Formula & Space group & Functional & ρ_calc [g/cm3] \\
\hline
orthorhombic CuPd2Se2 & Ibam & ML-r²SCAN & 8.33 \\